Calculated results with some random noise added

- cubic Y2O3 (Ia-3), Ca in place of one Y atom next to substitutional Hf on the Y sublattice: approximate HSE06 binding energy of the -1 complex 0.07 eV
- B4 ZnO, substitutional F on the O site immediately neighbouring a single Ga atom replacing Zn: approximate HSE06 binding energy in the neutral charge state -0.8 eV